Rough figures, taken from calculations and perturbed at random

At the approximate HSE06 level, tantalum in place of one hafnium atom beside a carbon atom occupying an oxygen site in polar orthorhombic HfO2 shows a transition level above valence band (+3/-1) of 2.73 eV.